Neither calculated nor measured, every value below is a machine-learned model's estimate of what the named method would find. Some random noise has been added.

ML-predicted r2SCAN | one Zn atom in place of a host Si atom at the boundary between Si(111) and a film of YGa₂ (remark: an idealized interface) | interfacial segregation energy (energy at the preferred interface site, taking the semiconductor interior as zero) | -2.41 eV
Based on ML-predicted r2SCAN, the energy of segregation (dopant at the optimal interface site minus dopant in the semiconductor) for the Sb_Si substitutional defect at the buried interface of a-Dy₂O₃-covered SiGe(001) (remark: an idealized interface; a learned potential made the glass) is estimated at -0.33 eV.
For an interstitial Ni atom at the interface that Ge(110) forms with C₄₉-TiSi₂ (remark: an idealized interface), the ML-predicted r2SCAN interfacial segregation energy (energy at the preferred interface site, taking the semiconductor interior as zero) is -1.8 eV.
The value we adopt for the ML-predicted r2SCAN segregation energy (minimum dopant energy over interface sites minus its energy within the semiconductor) of an interstitial Zr atom at the interface of Si(001) with an overlayer of ScAs (remark: an idealized interface) is about -1.21 eV.
